# Learned estimates of DFT results for possibly hypothetical materials (not first-principles results)

Cs6Li3Ca2As5O18 (P-1) by ML-r²SCAN + spin-orbit coupling → spin splitting Δ_CB 0 meV
monoclinic C14H10CdAs6O6 (#15) by ML-r²SCAN + spin-orbit coupling → spin splitting Δ_CB 0 meV
rhombohedral Rh3GaNa4S8 (#166) by ML-r²SCAN + spin-orbit coupling → spin splitting Δ_CB 0 meV
orthorhombic Lu2SrO4 (#63) by ML-r²SCAN + spin-orbit coupling → spin splitting Δ_CB 0 meV